ML-r2SCAN with HSE06 band edges predicts that a Ga interstitial defect (Ga<sub>i</sub>) in CaO<sub>6</sub>Si<sub>2</sub>Zn (space group No. 15) (optimal growth conditions for forming the defect) (remark: further charges may be stable) has a formation energy with Fermi level in mid gap of 3.01 eV. ML-r2SCAN with HSE06 band edges gives Ti on the Ga site (Ti<sub>Ga</sub>) in ordered Ga<sub>0.25</sub>Al<sub>0.75</sub>N (space group No. 8) (optimal growth conditions for forming the defect) (remark: further charges may be stable) a formation energy with Fermi level in mid gap of 0.80 eV. ML-r2SCAN with HSE06 band edges predicts that a S vacancy (V<sub>S</sub>) in S<sub>5</sub>Sb<sub>2</sub>Si (space group No. 5) (optimal growth conditions for forming the defect) (remark: further charges may be stable) has a formation energy with Fermi level in mid gap of 1.00 eV. an ML model of the study of a defect (r2SCAN, against HSE06's band edges) predicts that interstitial H in Cu2CdGeSeS3 (space group Cm) (remark: further charges may be stable) has a defect's formation energy in mid-gap, under the growth that favours it of 1.57 eV.